* non-crystalline TiAlZrSiO$_{x}$ (Ti:Al:Zr:Si = 64:17:14:5): ML-r2SCAN with HSE06's shift (remark: a learned potential made the glass; this method failed a lab check) estimated E$_{g}$ (Tauc) 4.15 eV
* non-crystalline Si–Se–S (28 at.% Si, 27 at.% Se and 45 at.% S): ML-r2SCAN with HSE06's shift (remark: a learned potential made the glass; this method failed a lab check) estimated E$_{g}$ (Tauc) 2.79 eV
* amorphous La66Si34 oxynitride with 64% N: ML-r2SCAN with HSE06's shift (remark: a learned potential made the glass; this method failed a lab check) estimated E$_{g}$ (Tauc) 3.14 eV
* amorphous Si93W7 oxynitride with 50% N: ML-r2SCAN with HSE06's shift (remark: a learned potential made the glass; this method failed a lab check) estimated E$_{g}$ (Tauc) 3.96 eV
* amorphous Zr59Al21Hf20 oxide: ML-r2SCAN with HSE06's shift (remark: a learned potential made the glass; this method failed a lab check) estimated E$_{g}$ (Tauc) 5.24 eV
* non-crystalline AlMgO$_{x}$ (Al:Mg = 64:36): ML-r2SCAN with HSE06's shift (remark: a learned potential made the glass; this method failed a lab check) estimated E$_{g}$ (Tauc) 5.02 eV
* non-crystalline SiPCaO$_{x}$ (Si:P:Ca = 58:35:7): ML-r2SCAN with HSE06's shift (remark: a learned potential made the glass; this method failed a lab check) estimated E$_{g}$ (Tauc) 7.54 eV
* non-crystalline tantalum silicon zirconium oxide (Si/(Ta+Si+Zr) = 0.16, Zr/(Ta+Si+Zr) = 0.05): ML-r2SCAN with HSE06's shift (remark: a learned potential made the glass; this method failed a lab check) estimated E$_{g}$ (Tauc) 4.79 eV
* non-crystalline Sb–P–Se–S (22 at.% Sb, 20 at.% P, 26 at.% Se and 32 at.% S): ML-r2SCAN with HSE06's shift (remark: a learned potential made the glass; this method failed a lab check) estimated E$_{g}$ (Tauc) 1.75 eV
* non-crystalline Si-Sr-O-N (cation ratio Si:Sr = 73:27, N/(N+O) = 0.51): ML-r2SCAN with HSE06's shift (remark: a learned potential made the glass; this method failed a lab check) estimated E$_{g}$ (Tauc) 4.82 eV
* amorphous Si85Zr9Al6 oxynitride with 18% N: ML-r2SCAN with HSE06's shift (remark: a learned potential made the glass; this method failed a lab check) estimated E$_{g}$ (Tauc) 4.76 eV
* amorphous Te73Si15Ca12 oxide: ML-r2SCAN with HSE06's shift (remark: a learned potential made the glass; this method failed a lab check) estimated E$_{g}$ (Tauc) 3.70 eV
* amorphous Hf47Si22Al18Sr13 oxide: ML-r2SCAN with HSE06's shift (remark: a learned potential made the glass; this method failed a lab check) estimated E$_{g}$ (Tauc) 5.84 eV
* non-crystalline boron aluminum oxide (B$_{0.63}$Al$_{0.37}$O$_{1.5}$): ML-r2SCAN with HSE06's shift (remark: a learned potential made the glass; this method failed a lab check) estimated E$_{g}$ (Tauc) 7.05 eV
* non-crystalline ZrTaHfGeO$_{x}$ (Zr:Ta:Hf:Ge = 47:23:22:8): ML-r2SCAN with HSE06's shift (remark: a learned potential made the glass; this method failed a lab check) estimated E$_{g}$ (Tauc) 4.95 eV
* non-crystalline Sn–Si–Sb–Te (52 at.% Sn, 35 at.% Si, 3 at.% Sb and 10 at.% Te): ML-r2SCAN with HSE06's shift (remark: a learned potential made the glass; this method failed a lab check) estimated E$_{g}$ (Tauc) 0.33 eV